Al2O3-La2O3-ZrO2 glass (29.5 mol% La2O3 and 9.5 mol% ZrO2, balance Al2O3)
functional: ML-r²SCAN+rVV10
remark: a learned potential made the glass
formation energy: -3.44 eV per atom

As45Ag29S26 glass
functional: ML-r²SCAN+rVV10
remark: a learned potential made the glass
formation energy: 0.04 eV per atom

SiO2-B2O3-Al2O3 glass (18.9 mol% B2O3 and 6.9 mol% Al2O3, balance SiO2)
functional: ML-r²SCAN+rVV10
remark: a learned potential made the glass
formation energy: -2.86 eV per atom

amorphous Co43H23Si17N17 at 1.703 g/cm³
functional: ML-r²SCAN+rVV10
remark: a learned potential made the glass
formation energy: 0.06 eV per atom

Te0.53Zr0.31Hf0.16O2 glass
functional: ML-r²SCAN+rVV10
remark: a learned potential made the glass
formation energy: -2.29 eV per atom

La2O3-TiO2-ZrO2 glass (39 mol% ZrO2 and 22 mol% La2O3, balance TiO2)
functional: ML-r²SCAN+rVV10
remark: a learned potential made the glass
formation energy: -3.63 eV per atom

amorphous Ge30Sb45Te25
functional: ML-r²SCAN+rVV10
remark: a learned potential made the glass
formation energy: 0.11 eV per atom

Si0.6Zr0.4O1.83N0.12 glass
functional: ML-r²SCAN+rVV10
remark: a learned potential made the glass
formation energy: -3.07 eV per atom

Mo86B14 glass
functional: ML-r2SCAN meta-GGA
remark: a learned potential made the glass
formation energy: 0.20 eV per atom

SiO2-K2O-P2O5-B2O3 glass (18.4 mol% K2O, 10.2 mol% P2O5 and 7.5 mol% B2O3, balance SiO2)
functional: ML-r²SCAN+rVV10
remark: a learned potential made the glass
formation energy: -2.71 eV per atom

N54P46 glass
functional: ML-r2SCAN meta-GGA
remark: a learned potential made the glass
formation energy: -0.82 eV per atom

a-TiZrSiOx (Ti:Zr:Si = 83:11:6)
functional: ML-r²SCAN+rVV10
remark: a learned potential made the glass
formation energy: -3.32 eV per atom

GeO2-SnO2-In2O3-Ga2O3 glass (32 mol% SnO2, 12.4 mol% In2O3 and 5.9 mol% Ga2O3, balance GeO2)
functional: ML-r²SCAN+rVV10
remark: a learned potential made the glass
formation energy: -1.75 eV per atom

amorphous Hf84Al16 oxynitride with 15% N
functional: ML-r²SCAN+rVV10
remark: a learned potential made the glass
formation energy: -3.34 eV per atom

Ni71B25Ti4 glass
functional: ML-r2SCAN meta-GGA
remark: a learned potential made the glass
formation energy: -0.17 eV per atom

amorphous Zr68Mo32 oxynitride with 11% N
functional: ML-r²SCAN+rVV10
remark: a learned potential made the glass
formation energy: -3.01 eV per atom

amorphous Se70Ga22Bi8 oxide
functional: ML-r²SCAN+rVV10
remark: a learned potential made the glass
formation energy: -1.30 eV per atom

SiO2/Al2O3-doped HfO2 glass (18.9 mol% SiO2 and 5.3 mol% Al2O3)
functional: ML-r²SCAN+rVV10
remark: a learned potential made the glass
formation energy: -3.53 eV per atom

Hf62Si38 glass
functional: ML-r2SCAN meta-GGA
remark: a learned potential made the glass
formation energy: -0.48 eV per atom

Al2O3-HfO2-Y2O3 glass (34.1 mol% Al2O3 and 17.4 mol% Y2O3, balance HfO2)
functional: ML-r²SCAN+rVV10
remark: a learned potential made the glass
formation energy: -3.56 eV per atom

B2O3-In2O3-SrO glass (31.9 mol% SrO and 27.7 mol% In2O3, balance B2O3)
functional: ML-r²SCAN+rVV10
remark: a learned potential made the glass
formation energy: -2.47 eV per atom

Al2O3-SiO2-GeO2 glass (33.3 mol% Al2O3 and 30.7 mol% GeO2, balance SiO2)
functional: ML-r²SCAN+rVV10
remark: a learned potential made the glass
formation energy: -2.73 eV per atom

Si0.77N0.23 glass (mass density 2.248 g cm⁻³)
functional: ML-r²SCAN+rVV10
remark: a learned potential made the glass
formation energy: -0.16 eV per atom

Si0.56N0.1H0.34 glass (mass density 2.176 g cm⁻³)
functional: ML-r²SCAN+rVV10
remark: a learned potential made the glass
formation energy: 0.00 eV per atom

amorphous As28Ga8Se64
functional: ML-r²SCAN+rVV10
remark: a learned potential made the glass
formation energy: -0.13 eV per atom

amorphous Ni54Si46 oxide
functional: ML-r²SCAN+rVV10
remark: a learned potential made the glass
formation energy: -2.42 eV per atom

amorphous Co34Al28Si18Ta20
functional: ML-r2SCAN meta-GGA
remark: a learned potential made the glass
formation energy: -0.26 eV per atom

Te64Ge18Ga18 glass
functional: ML-r²SCAN+rVV10
remark: a learned potential made the glass
formation energy: -0.10 eV per atom

In32S26Si23Te19 glass
functional: ML-r²SCAN+rVV10
remark: a learned potential made the glass
formation energy: -0.27 eV per atom

amorphous Zr43Sc25Ti23Hf9 oxide
functional: ML-r²SCAN+rVV10
remark: a learned potential made the glass
formation energy: -3.63 eV per atom

B63H24S13 glass (mass density 2.170 g cm⁻³)
functional: ML-r²SCAN+rVV10
remark: a learned potential made the glass
formation energy: 0.04 eV per atom

Se78Nb13Ag9 glass
functional: ML-r²SCAN+rVV10
remark: a learned potential made the glass
formation energy: -0.17 eV per atom